ML estimates for materials that may not exist (not simulated directly).

tetragonal GeRh₃V₂ (space group P4/mmm, #123) by ML-DFT (r2SCAN) => hydrostatic bulk modulus 229 GPa